Estimated by a model fitted to DFT

With ML-HSE06, we obtain for the Lu-on-Mo substitution in the first coordination shell of a vacancy on the S sublattice in molybdenite (MoS2) (P63/mmc) (remark: shallow levels aren't counted) a ε(-1/-2) − E_V of 1.27 eV.